Within ML-HSE06 + SOC, Al0.9375Ga0.0625As0.6875P0.3125/Si0.46875Ge0.53125 on AlP0.6875Sb0.3125(110) is found to have an estimated Eg(Si0.46875Ge0.53125) of 0.9 eV.